Surrogate-model predictions

Within ML-predicted HSE, the (W_Zn + Cl_Te) complex in sphalerite ZnTe is found to have an Eb for Fermi level at the valence band maximum (> 0 is attractive) of -0.39 eV.
Within ML-HSE, the (Na_i + W_Si) complex in sinoite (Si2N2O) is found to have an Eb for W_Si²⁺ + Na_i⁺ ⇌ (W_Si-Na_i)³⁺ (> 0 is attractive) of -1.13 eV.
C on Hf's site next to F on O's site in HfSiO4 (I41/amd) was studied in estimated HSE, where its Eb for Fermi level at the valence band maximum (> 0 is attractive) equals 0.24 eV.
Within ML-predicted HSE, the (Ga_i + F_i) complex in β-Ga2O3 (C2/m, No. 12) is found to have an Eb for Fermi level at the conduction band minimum (> 0 is attractive) of 0.88 eV.
Within ML-predicted HSE, the (Ni_i + Al_B) complex in BN (F-43m, No. 216) (remark: shallow levels aren't counted) is found to have an E(+/2+) - E_VBM of 0.88 eV.
Within ML-HSE, vanadium migration by the interstitial mechanism in Cu2O (Pn-3m) (cuprite, charge +2) is found to have a migration barrier of 0.76 eV.
The (Be_i + Ti_Hf) complex in monoclinic HfO2 (P2_1/c, No. 14) was studied in ML-predicted HSE, where its Eb for Ti_Hf⁰ + Be_i²⁺ ⇌ (Ti_Hf-Be_i)²⁺ (> 0 is attractive) equals 0.41 eV.
The (Sc_Zr + Ba_Zr) complex in monoclinic ZrO2 (P2_1/c, No. 14) was studied in surrogate HSE, where its Eb for Ba_Zr⁺ + Sc_Zr⁻ ⇌ (Ba_Zr-Sc_Zr)⁰ (> 0 is attractive) equals 0.92 eV.